Rough figures, taken from calculations and perturbed at random

compound & system & method & remark & complex binding energy with E_F at the conduction band's bottom [eV] \\
\hline
α-quartz SiO2 & one C atom in place of a host Si atom next to a single Ge atom replacing Si & approximate HSE06 & the host may rearrange around C_Si–Ge_Si(-2); some electrons of C_Si(-2) may be the host's own; the host may rearrange around C_Si(-2) & 1.49 \\